## PtV/a-SiO2 stack
ML-r²SCAN results
remark: a learned potential made the glass; this method failed a lab check
effective gate work function φm,eff: 4.48 eV

## Ba0.5Pb0.5ZrO3/KNb0.5Sb0.5O3 on SrTiO3(001)
an ML model of a dielectric-dependent hybrid+SOC results
remark: this method failed a lab check
electron barrier from Ba0.5Pb0.5ZrO3 into KNb0.5Sb0.5O3: -0.33 eV